amorphous Y52Lu30Co18 oxide by ML-r2SCAN meta-GGA (remark: a learned potential made the glass) → static dielectric constant 17.4
amorphous Ti77Lu13Ba10 oxide by ML-r2SCAN meta-GGA (remark: a learned potential made the glass) → static dielectric constant 25.0